Output of a DFT surrogate for possibly hypothetical materials (not first-principles results):

| compound | space group | system | method | remark | result |
|---|---|---|---|---|---|
| Cu3PO7 | Cmcm | - | ML-r²SCAN | - | volumetric mass density 4.88 g/cm3 |
| Ti2Ge2PH3O12 | P4/nmm | at 300 K | ML-r²SCAN | - | τ_median of heat-conducting phonons 6.1 ps |
| HfLaGe | I4/mmm | - | ML-r²SCAN | - | product of electrical resistivity ρ and carrier mean free path λ 24.8 ×10⁻¹⁶ Ω m² |
| Co2BaSb2 | I4/mmm | - | ML-r²SCAN | - | product of electrical resistivity ρ and carrier mean free path λ 21.1 ×10⁻¹⁶ Ω m² |
| CuPt2S3 | P1 | - | ML-r²SCAN | - | reflectance at 450 nm 41.9 % |
| CaSrB2O5 | Pbca | - | ML-r²SCAN | - | Fröhlich electron-phonon coupling parameter for holes 10.2 |
| Se13H15NO4 | P-1 | - | ML-r2SCAN+rVV10 shifted to the HSE06 gap | - | Vd 7.8 |
| Ag2RaGeS4 | I222 | - | ML-r2SCAN+rVV10 shifted to the HSE06 gap | - | nc(589 nm) 2.46 |
| Zr2P3Se3 | P-1 | - | ML-r2SCAN+U+rVV10 | - | predicted slope of Eg versus the natural logarithm of volume 1.80 eV |
| CrMo2O6 | P42/mnm | - | ML-r2SCAN+U | - | largest local moment 2.43 μ_B |
| AuIrMgSr2 | P-3m1 | - | ML-r²SCAN | - | unscreened free-carrier plasma energy ħω_p 3.48 eV |
| HfYSbO6 | P-31c | - | ML-r2SCAN shifted to the HSE06 gap | - | maximum theoretical PV efficiency for a 0.5-micrometer-thick absorber (direct absorption only) 0.1 % |
| Hf3GeO8 | I-42m | - | ML-r²SCAN | - | energy separation between the two highest valence bands 0.011 eV |
| HfNiSe3 | C2/m | T = 300 K | ML-r²SCAN | - | cutoff frequency for 50% of the phonon heat transport 33.9 1/cm |
| Ag6SrF8 | R-3 | - | ML-r²SCAN | - | hydrostatic bulk modulus 57 GPa |
| TiSe2O6 | P2_1/c | H in an interstitial position (H(i)) | ML-r2SCAN with HSE06 band edges | further charges may be stable | donor level (+/0) below Ec 0.65 eV |
| SnIn2Ir3Y3 | Amm2 | - | ML-r²SCAN | - | Debye sound velocity vD 2.11 km/s |
| Ag2ZnSi2O6 | Fdd2 | - | ML-r²SCAN | - | energy separation between the two highest valence bands 0.003 eV |
| C12H26N8O10Pt | P-1 | - | ML-r2SCAN + spin-orbit coupling | - | conduction-electron spin splitting 0.0 meV |
| MnPd4W | I-4 | - | ML-r²SCAN | - | interband part of Im ε(ω) at a photon energy of 3 eV 21.5 |
| Ru3YSi7 | R-3c | - | ML-r²SCAN | - | interband part of Im ε(ω) at a photon energy of 3 eV 17.6 |
| Cr4Ni5V | P4/mmm | - | ML-r²SCAN | - | Debye sound velocity vD 3.82 km/s |
| Mo2CrMnO8 | P-1 | - | ML-r2SCAN+U | - | mean vibrational frequency 389 1/cm |
| GaW3Pt2Sc2 | Cmm2 | - | ML-r²SCAN | - | interband part of Im ε(ω) at a photon energy of 2 eV 26.0 |
| Ru6Ir3In16Mg8 | P3m1 | - | ML-r²SCAN | - | interband part of Im ε(ω) at a photon energy of 0.5 eV 48 |
| RuPd3Y4Si4 | P-4m2 | - | ML-r²SCAN | - | spin polarization at the Fermi level 16 % |
| W(110) on InTaO4(−111) (wolframite structure) | - | - | ML-r2SCAN+rVV10 | this method failed a lab check | interfacial work of adhesion (bounded above by 2γ of the metal) 2.25 J m⁻² |
| WNb8 | I4/mmm | - | ML-r²SCAN | - | optical absorption per unit volume of a small spherical particle in water between 400 and 700 nm 12.3 μm²/μm³ |
| ThRbCsBr6 | P-31c | - | ML-r2SCAN+rVV10 shifted to the HSE06 gap | - | birefringence at 589 nm 0.0089 |
| Cu2Pt(NH3)2(CN)6 | P-3m1 | - | ML-r2SCAN+rVV10 | - | ΔE to next CB 0.04 eV |
| Ag9Co2ZnMg6 | Pm | - | ML-r²SCAN | - | maximum plasma frequency 5.41 eV |
| USr4N4 | C2/m | - | ML-r2SCAN+rVV10 | - | N(EF) 0.129 per eV per atom |